Estimates for ideal, clean interfaces

{"compound": "P4/nmm LaOCl(001) on R-3m CuCrO2(1-102)", "method": "ML-predicted r²SCAN+rVV10", "work of separation W_sep [J m-2]": 0.56}
{"compound": "L12 CuAu3(100)/tetragonal K2MgH4(001) interface", "method": "ML-predicted r²SCAN+rVV10", "remark": "this method failed a lab check: work of separation", "work of separation W_sep [J m-2]": 1.04}